Predictions of a model fitted to DFT for real and hypothetical materials (not simulated directly).

Calculations on the 1L phosphorene/Ir(111) interface with ML-r2SCAN+rVV10 with HSE06 band edges (remark: this method failed a lab check) yield an electron barrier of 0.39 eV. Calculations on the 1L Sb2Te3/PtTe interface with ML-r2SCAN+rVV10 with HSE06 band edges (remark: this method failed a lab check) yield an electron barrier of 0.24 eV. With ML-r2SCAN+rVV10 with HSE06 band edges, we obtain for monolayer phosphorene on TaS2 (remark: this method failed a lab check) an electron barrier of 1.36 eV. Calculations on the 1L WSe2/Ag(111) interface with ML-r2SCAN+rVV10 with HSE06 band edges (remark: this method failed a lab check) yield an electron barrier of 0.53 eV. With ML-r2SCAN+rVV10 with HSE06 band edges, we obtain for the 1L MoSSe (S side down)/MoSi2(110) interface (remark: this method failed a lab check) an electron barrier of 0.38 eV. Calculations on monolayer GaSe on CoSi2(111) with ML-r2SCAN+rVV10 with HSE06 band edges (remark: this method failed a lab check) yield an electron barrier of 1.76 eV. Calculations on the 1L SnS/Cu3Au(111) interface with ML-r2SCAN+rVV10 with HSE06 band edges (remark: this method failed a lab check) yield an electron barrier of 1.00 eV. Calculations on monolayer PbI2 on Ag(100) with ML-r2SCAN+rVV10 with HSE06 band edges (remark: this method failed a lab check) yield an electron barrier of -0.25 eV. Calculations on the 1L PtSe2/CoSi2(110) interface with ML-r2SCAN+rVV10 with HSE06 band edges (remark: this method failed a lab check) yield an electron barrier of 0.95 eV. With ML-r2SCAN+rVV10 with HSE06 band edges, we obtain for the 1L SnS/Ni(111) interface (remark: this method failed a lab check) an electron barrier of 0.77 eV. With ML-r2SCAN+rVV10 with HSE06 band edges, we obtain for the 1L phosphorene/Pt(100) interface (remark: this method failed a lab check) an electron barrier of 0.28 eV. With ML-r2SCAN+rVV10 with HSE06 band edges, we obtain for monolayer TiS3 on Pt(100) (remark: this method failed a lab check) an electron barrier of 0.18 eV.